Surrogate-model predictions

1. beta-SiC, Al atom occupying a Si lattice site neighboring the Cu interstitial (Al_{Si}–Cu_{i}): surrogate DFT-HSE06 binding energy of the complex (Al_{Si}^-1 + Cu_{i}^+1 -> (Al_{Si}-Cu_{i})^0, positive = bound) 0.87 eV
2. beta-Ga2O3 in C2/m, La on Ga's site next to a vacancy of O: estimated DFT-HSE06 binding energy of the complex (Fermi level in the middle of the gap, positive = bound) 0.8 eV
3. bixbyite In2O3 in Ia-3, O vacancy neighboring the Cr interstitial (V_{O}–Cr_{i}): estimated DFT-HSE06 binding energy of the complex (V_{O}^+2 + Cr_{i}^+2 -> (V_{O}-Cr_{i})^+4, positive = bound) -1.07 eV
4. alpha-Al2O3, C atom occupying an O lattice site neighboring the N interstitial (C_{O}–N_{i}): surrogate DFT-HSE06 (remark: shallow levels aren't counted) donor level (0/+1) above E_v 3.93 eV
5. GaAs, K atom occupying a Ga lattice site neighboring a Mg atom occupying a Ga lattice site (KGa–MgGa): ML-DFT-HSE06 binding energy of the complex (K_{Ga}^0 + Mg_{Ga}^-1 + h⁺ -> (K_{Ga}-Mg_{Ga})^0, positive = bound) 0.44 eV
6. ZnO, Zn vacancy neighboring the C interstitial (V_{Zn}–C_{i}): ML-DFT-HSE06 (remark: shallow levels aren't counted) acceptor level (−1/0) above E_v 2.46 eV
7. 2H-MoS2, Ca atom occupying a Mo lattice site neighboring a Se atom occupying a S lattice site (CaMo–SeS): ML-estimated DFT-HSE06 (remark: shallow levels aren't counted) double acceptor level (−2/−1) above E_v 0.64 eV
8. ZnSe, Cu interstitial neighboring the O interstitial (Cu_{i}–O_{i}): surrogate DFT-HSE06 binding energy of the complex (Fermi level in the middle of the gap, positive = bound) 0.27 eV